Machine-learning estimates for known or invented materials (not first-principles results):

compound	symmetry	case	functional	remark	result
BaNp3SbTe3	R3m	-	ML-r²SCAN+rVV10	-	bulk modulus 47.4 GPa
CdIn2S4 (cadmium indium sulfide)	I-4	-	ML-HSE06+D3	-	ΔHf -0.71 eV atom⁻¹
monolayer GaSe on Pd(110)	-	-	ML-r²SCAN+rVV10	-	ideal work of separation (unrelaxed) 1.24 J/m^2
TiN (100)/α-In2Se3 monolayer (tetrahedral In down) junction	-	-	ML-r²SCAN+rVV10 with HSE06 band edges	this method failed a lab check	electron injection barrier -0.11 eV
R-3m TlBiS2 (01-12) with a Fm-3m ErAs (100) overlayer	-	-	ML-r²SCAN+rVV10	this method failed a lab check	work of separation 0.81 J/m^2
Mg/ZnO (000-1) interface	-	-	ML-r²SCAN with HSE06 band edges	this method failed a lab check	electron injection barrier -0.20 eV
Im-3m Cs (110) on P42/mnm SnO2 (100)	-	-	ML-r²SCAN+rVV10 with HSE06 band edges	this method failed a lab check	electron injection barrier -0.61 eV
Rb2ZrO3 (rubidium zirconate)	Pnma	(010) surface plane	ML-r²SCAN	-	valence band maximum below the vacuum level 3.49 eV
glassy Si0.54Zr0.25Al0.21O1.548N0.231	-	-	ML-r²SCAN with HSE06's shift	a learned potential made the glass; this method failed a lab check	estimated Tauc band gap 4.69 eV
glassy Ge31Si7Se17Te45	-	-	ML-r²SCAN	a learned potential made the glass	εs 18.8
P63mc CdS(0001)B on Fm-3m TiC(100)	-	-	ML-r²SCAN+rVV10	this method failed a lab check	work of separation 0.92 J/m^2
Nd3ScO4Br4	Amm2	-	ML-r²SCAN+rVV10	-	hole effective mass 1.78 m_e
K2OsCl5F	I4mm	-	ML-r²SCAN+rVV10	-	hole effective mass 2.55 m_e
bilayer Nb2SiTe4	-	-	ML-r²SCAN+rVV10	this method failed a lab check	work of separation 0.327 J/m^2
bilayer MgCl2	-	-	ML-r²SCAN+rVV10	this method failed a lab check	work of separation 0.168 J/m^2
K3Ir11S18	C2/m	-	ML-r²SCAN	-	ΔHf -0.66 eV atom⁻¹